{"compound": "In0.3125Ga0.6875As0.4375P0.5625/Cd0.0625Mg0.9375S0.75Se0.25 on Zn0.125Cd0.875Se(001)", "method": "ML-HSE06 + spin-orbit coupling", "remark": "this method failed a lab check", "electron barrier from the first layer into the second [eV]": 0.83}
{"compound": "La4U7NiSb21Pd28", "space_group": "I-4m2", "method": "ML-DFT-r2SCAN", "shear modulus [GPa]": 34.3}